Estimates for ideal, clean interfaces

Task: estimate the ML-estimated r2SCAN+rVV10 result for a P6₃/mmc V₂GaC (0001)/I4/mcm Ta₂Si (112) stack.
Answer: work of separation 5 J/m²